# Values estimated by a neural network for real and hypothetical materials (not first-principles results)

When graphite/monolayer SnS is calculated with ML-r2SCAN+rVV10 with HSE06 band edges (remark: this method failed a lab check), the barrier height Φ_Bn is 1.6 eV.

When Sr3Al2In4Se8S4 (P21/c) is calculated with ML-r2SCAN+rVV10, the electron effective mass is 0.3 m_0.

We ran ML-DFT (r2SCAN) on As and O on each other's sites in SbO(AsO4) (P41212) (charge: 0) and found that its energy required to interchange two atoms on nearby lattice sites is 7.9 eV.

We ran ML-GW (G0W0@r2SCAN) on Ag2 Cd1 Ge1 S4 (I4/mcm) and found that its predicted bandgap energy is 1.5 eV.

When the interchange of one F atom and one O atom in F2 Ge6 N10 O10 (P2_1/c) (charge: 0) is calculated with ML-r2SCAN+rVV10, the energy required to interchange two atoms on nearby lattice sites is 0.9 eV.

When Ni3Ta on amorphous HfSiO4 is calculated with ML-DFT (r2SCAN) (remark: a learned potential made the glass; this method failed a lab check), the effective metal work function is 4.4 eV.

We ran ML-DFT (r2SCAN) on Ca1 N1 Na2 Ta1 (P4/mmm) and found that its free-carrier plasma frequency is 3.7 eV.

We ran ML-r2SCAN, quasi-harmonic to first order on Na4TmMg18In3O26 (C2/c) and found that its average linear CTE at 300 K (r2SCAN) is 11 ×10⁻⁶ K⁻¹.

When an Ag(111) coating on SiO2(001) (α-cristobalite type) is calculated with ML-r2SCAN+rVV10 with HSE06 band edges, the barrier height Φ_Bn is 3.5 eV.

We ran ML-DD-RSH-CAM on V_Se in Se1 Sr6 Te5 (C2/m) (remark: further charges may be stable) and found that its (0/+) CTL above the VBM is 2.5 eV.

When H2BOF3 (P21/c) is calculated with ML-r2SCAN+rVV10, the E_form is -2.3 eV/atom.

We ran ML-r2SCAN+rVV10 on CaCoGe (P4/nmm) and found that its free-carrier plasma frequency is 2.9 eV.

We ran ML-hybrid DFT (HSE06) on the (130) surface of Bi2O3 (Cmc21) (from the bulk band edges) and found that its ionization energy is 5.7 eV.

When ErS on Ge(100) is calculated with ML-r2SCAN with HSE06 band edges (remark: this method failed a lab check; 4f levels left out), the barrier height Φ_Bn is 0.6 eV.

When Cs1 F4 Nd1 (R-3c) is calculated with ML-DFT (r2SCAN), the electron effective mass is 0.6 m_0.

We ran ML-r2SCAN+rVV10 on Ir2 O7 Ru1(12-1) (P-1) and found that its workfunction is 6.3 eV.

We ran ML-r2SCAN+D3 on GaGeAsS glass (atomic ratio Ga:Ge:As:S = 9:65:5:21) (remark: a learned potential made the glass) and found that its predicted band gap excluding tail states is 1.4 eV.

When BaAsTe glass (atomic ratio Ba:As:Te = 24:49:27) is calculated with ML-r2SCAN+rVV10 (remark: a learned potential made the glass), the energy of formation ΔE_f is -0.6 eV/atom.

When Ag1 Al1 Cd1 S4 Zn1 (I-4) is calculated with ML-r2SCAN+rVV10, the electron effective mass is 0.23 m_0.

When TaV2 on GaP(001) is calculated with ML-DFT (r2SCAN), the interface energy is -0.1 J/m².

We ran ML-DFT (r2SCAN) on non-crystalline ZnAl (atomic ratio Zn:Al = 61:39) (remark: a learned potential made the glass) and found that its zero-frequency dielectric constant is 15.

When Pd3Pb on AlGaN2(000-1) is calculated with ML-DFT (r2SCAN), the interface energy is 1.8 J/m².

We ran ML-r2SCAN+rVV10 on H21C6BrN6O3 (Cm) and found that its hole effective mass m_h* is 11 m_0.

We ran ML-r2SCAN with HSE06's shift on Y19.6Si10.4Sr10O60.1 glass (remark: a learned potential made the glass; this method failed a lab check) and found that its predicted Tauc bandgap E_g is 5.6 eV.